Estimates for ideal, clean interfaces

[ML-estimated r2SCAN+rVV10] Co2MnSn(100) on a MgSiAs2(101) substrate (remark: this method failed a lab check: work of separation): work of interfacial separation = 2.5 J/m2
[ML-estimated r2SCAN+rVV10] LiPd(10-10) on an YPt3(110) substrate: work of interfacial separation = 3.69 J/m2